According to ML-r²SCAN, Ga₅GeTi₂ [P4/mmm, #123] has a smallest principal plasma frequency of 4.29 eV.